A fitted model's guesses for materials that may not exist

- Hf4NbIr5 [P4/mmm]: ML-r2SCAN reflectance (650 nm) 45.7 %